Surrogate-model predictions (not simulated directly).

According to ML-r²SCAN+rVV10 with HSE06 band edges, a Zn-for-Ga substitution (Zn_Ga) in MgGa₂Se₂S₂ (space group R3̄m) (at the chemical potential limit most favorable to the defect) (remark: further charges may be stable) has a formation energy with Fermi level in mid gap of 0.42 eV.

At the ML-r²SCAN, quasi-harmonic to first order level, Zn₂GeO₄ (zinc germanate) (space group P3) shows a mean linear thermal expansion at 300 K by r2SCAN of 2.7 10⁻⁶/K.